Estimates for ideal, clean interfaces

ML-estimated r2SCAN+rVV10 gives rhombohedral As(0001) with a cubic ScPd3(111) overlayer a work of interfacial separation of 1.68 J/m².